Estimates, from a fitted model

# ML-estimated static dielectric constant; ML-estimated fundamental gap [eV]; ML-estimated Young's modulus [GPa]; ML-estimated average atomic volume [Å³]; ML-estimated highest phonon frequency [cm^-1]
Be2K2Li4O5 is 8.7 5.7 80 11.15 920
Nd2Hf3Ta2O14 is 26.0 4.3 210 12.85 849
DyCrS3 is 19.8 1.2 120 18.26 371
Ba4Ti0.58Pt2.42O10 [Cmce] is 16.4 2.0 110 15.20 734
Cu2MnO7Si2 is 7.5 2.7 120 11.36 1006
BrH6NaO5 is 5.4 5.1 28 10.62 2733
Eu2Nd2O5S is 18.2 2.4 140 16.36 495
O8PtSe2 is 6.5 2.3 62 13.73 906
Cs2Zn3O4 [C2/c] is 11.6 3.6 69 17.17 622
Y3BS3Te2.88O0.12 [P-1] is 14.7 1.3 52 25.8 805
AgSe is 15.9 0.8 30 22.7 201
B3GdO10Sr4 [Cm] is 10.8 5.9 100 13.62 1261
Ba2EuGe2O7 [P-42_1m] is 10.7 2.7 90 17.08 799
Ba2DyNb0.56Ta0.44Ce0.018O6.04 is 38.3 3.8 200 15.16 825
CuNNbO2 is 22.6 1.6 150 12.28 887
CoMoO6Pb2 is 38.8 1.9 90 13.26 805
CuGe2O6Sr is 8.8 2.9 110 13.05 889
Ba2Ge2MnO7 is 9.6 3.6 80 16.60 853
CrErLi24O21Sn3 is 10.9 3.8 140 9.42 730
In3ScSe6 is 17.0 1.4 48 26.3 267
Nb2O9Sr3Zn is 45.6 3.8 160 12.86 823
LaO6SbSr2 is 17.8 4.0 150 14.91 700
Re0.17W0.83O3 is 55 2.2 170 13.85 1030
Nd2O7Os2 is 17.4 0.15 200 12.57 667